Ni2SiP (Pbca), (010) facet by an ML model of the study of adsorption in HSE06+D4 (starting from r²SCAN's structures) -> adsorption energy of N by HSE06+D4 0.4 eV
I4/mmm TiAl3(101) on Fm-3m PbS(100) by ML-r²SCAN+rVV10 with HSE06 band edges (remark: this method failed a lab check) -> electron barrier 0.0 eV
LuSc electrode on a-ZrO2 by ML-DFT-r2SCAN (remark: a learned potential made the glass; this method failed a lab check) -> effective work function 3.6 eV
Rb2Zr(AsO4)2 (P-3), (0001) facet, from the bulk band edges by ML-DFT-HSE06 -> ionization potential 6.7 eV